compound, space group, functional, hole eff. mass [m_0]
orthorhombic MgTiZn2SnO7, Imm2, ML-DFT-r2SCAN, 2.48
C24H24FeIr6O2Se2, P-1, ML-r2SCAN+rVV10, 12.4